Al(111)/SrCN$_2$(01$\bar{1}$2)
functional: ML-r2SCAN+rVV10 with HSE06 band edges
remark: this method failed a lab check
Schottky barrier to the conduction band: 1.4 eV

P63/mmc Be(0001) on I-42d ZnGeAs2(110)
functional: ML-r2SCAN+rVV10 with HSE06 band edges
remark: this method failed a lab check
Schottky barrier to the conduction band: 0.3 eV